AuAl$_{2}$(111)–ML α-In$_{2}$Se$_{3}$ (octahedral In down) interface / ML-r2SCAN+rVV10 / work of separation without relaxation: 1.4 J/m²
Sr0.5Pb0.5Zr0.75Hf0.25O3/PbZr0.5Sn0.5O3 on BaSn0.5Ti0.5O3(001) / an ML model of a dielectric-dependent hybrid with spin–orbit coupling (remark: this method failed a lab check) / hole barrier from Sr$_{0.5}$Pb$_{0.5}$Zr$_{0.75}$Hf$_{0.25}$O$_{3}$ into PbZr$_{0.5}$Sn$_{0.5}$O$_{3}$: 0.2 eV
MgZrV2O8 (I-4m2), Mg on Zr's site, in the growth that favours it most / ML-r2SCAN with HSE06 band edges (remark: further charges may be stable) / formation energy with the Fermi level at midgap: 2.7 eV
CNpN (P4/nmm), (102) surface / ML-r2SCAN meta-GGA / workfunction: 2.6 eV
a-Ti$_{28.3}$Si$_{5}$O$_{66.7}$ / ML-r2SCAN+rVV10 (remark: a learned potential made the glass) / mass density: 3.6 g/cm^3
Sr$_{2}$Pb(PO$_{4}$)$_{2}$ (No. 19) / ML-r2SCAN meta-GGA / estimated energy band gap: 5.1 eV
Al$_{0.625}$Ga$_{0.375}$Sb–Zn$_{0.875}$Mg$_{0.125}$Te heterointerface, (110) orientation, at the in-plane lattice constant of InAs / ML-HSE06 with spin–orbit coupling (remark: this method failed a lab check) / hole barrier from Al$_{0.625}$Ga$_{0.375}$Sb into Zn$_{0.875}$Mg$_{0.125}$Te: 0.7 eV
FeNi$_{3}$(100) deposited on La$_{2}$SiO$_{5}$(010), coincidence cell 2 / ML-r2SCAN+rVV10 with HSE06 band edges (remark: this method failed a lab check) / electron barrier height: 2.4 eV